These calculated values have been blurred a little, so none is exact.

Property: energy of an interstitial in Si away from the interface, relative to the main interface site; system: Cl_i at the Si0.5Ge0.5/Si(001) heterointerface (incorporated dose: 1.69x10^14 at/cm2) (remark: the alloy is an ordered stand-in); approximate DFT (r2SCAN) value: about 0.1 eV.
We consider Al- or In-site Be at the In0.5Al0.5As-on-InP(001) interface (incorporated dose: 1.43x10^14 at/cm2), for which the approximate hybrid DFT (HSE06) energy change on moving the impurity from the main interface site to the Al site in the second atomic layer of In0.5Al0.5As is about -0.1 eV.
Note on interstitial lithium at the interface of germanium grown on (001)-oriented silicon (incorporated dose: 1.69x10^14 at/cm2): energy difference, interfacial interstitial minus principal interface site with approximate DFT (r2SCAN) is -0.05 eV.
The approximate DFT (r2SCAN) result for the energy change on moving the impurity from the main interface site to the In site in the first atomic layer of InP of Ga- or In-site Cd at the In0.5Ga0.5As-on-InP(001) interface (incorporated dose: 1.43x10^14 at/cm2) is 0.07 eV.
